ML estimates for materials that may not exist (not simulated directly)

spinel Tm2CdS4 by ML-HSE06 hybrid DFT (remark: 4f levels left out) => estimated E_gap 2.16 eV
K3ErSb2O6 [P-3m1] by ML-HSE06 hybrid DFT (remark: 4f levels left out) => estimated E_gap 3.85 eV
Sc4AsSe2S [P2/m] by ML-GW (G₀W₀@HSE06) => estimated E_gap 0.28 eV
Ca13Se7S6 [P-1] by ML-HSE06 hybrid DFT => estimated E_gap 3.02 eV
Ba2Cu2AlF11 [P3_2] by ML-HSE06 hybrid DFT => estimated E_gap 5.17 eV
RbTlCO3 [C2/m] by ML-HSE06 hybrid DFT => estimated E_gap 4.16 eV
K2Hf5SnS14 [P2/m] by ML-HSE06 hybrid DFT => estimated E_gap 1.73 eV
AuTeI [P2_1/c] by ML-HSE06 hybrid DFT => estimated E_gap 1.20 eV
MnNb12V3Se32 [Pm] by ML-HSE06 hybrid DFT => estimated E_gap 0.00 eV
Ag2ZnTiSe4 [I-4] by ML-HSE06 hybrid DFT => estimated E_gap 1.87 eV
VPO4·H2O [C2/c] by ML-HSE06 hybrid DFT => estimated E_gap 3.37 eV
Zr5Ir2Sn [P1] by ML-HSE06 hybrid DFT => estimated E_gap 0.00 eV
GdSc3O6 [P6_3/m] by ML-HSE06 hybrid DFT => estimated E_gap 5.17 eV
C3H6N8 [P-1] by ML-HSE06 hybrid DFT => estimated E_gap 4.88 eV
Lu2CdSe4 [I-42d] by ML-HSE06 hybrid DFT => estimated E_gap 2.29 eV
KSbF6 [R-3] by ML-G0W0 with spin-orbit coupling => estimated E_gap 10.64 eV
CsY3BiIr3O16 [I41/a] by ML-HSE06 hybrid DFT => estimated E_gap 1.07 eV
TiTa2O6(O2) [F222] by ML-DD-r2SCANH with spin-orbit coupling => estimated E_gap 3.91 eV
Bi3Mn3O11 [Pn-3] by ML-HSE06 hybrid DFT => estimated E_gap 0.07 eV
Zr2SiAsS2 [P-4m2] by ML-HSE06 hybrid DFT => estimated E_gap 0.00 eV
Rb2Mg(TeO3)2 [R-3m] by ML-HSE06 hybrid DFT => estimated E_gap 5.04 eV
RbZnGeO2(BO3) [P2_12_12_1] by ML-HSE06 hybrid DFT => estimated E_gap 5.20 eV
La3InSb [Fmmm] by ML-HSE06 hybrid DFT => estimated E_gap 0.00 eV
LaRuAsF [P4/nmm] by ML-HSE06 hybrid DFT => estimated E_gap 0.00 eV
Rb2Bi2US6 [C2/m] by ML-HSE06 hybrid DFT => estimated E_gap 2.71 eV
Rb2LiYCl6 [Fm-3m] by ML-HSE06 hybrid DFT => estimated E_gap 6.38 eV
Rb2AgCaF6 [P2_1] by ML-HSE06 hybrid DFT => estimated E_gap 2.47 eV
HfCu7Sn6MoO19 [I422] by ML-HSE06 hybrid DFT => estimated E_gap 0.60 eV
Ni3OsPdSe8I [Pm] by ML-HSE06 hybrid DFT => estimated E_gap 0.00 eV
BaCa2In6O12 [P-6] by ML-HSE06 hybrid DFT => estimated E_gap 3.63 eV
Sn2YCu4O8 [R3m] by ML-HSE06 hybrid DFT => estimated E_gap 0.00 eV
Na2SnH6 [P-3m1] by ML-HSE06 hybrid DFT => estimated E_gap 2.22 eV